Estimated by a model fitted to DFT

Crystal; Case; Theory; Rate-limiting migration barrier [eV]
SiC; N_Si–V_Si pair in the 0 charge state, 4H; estimated r2SCAN; 6.22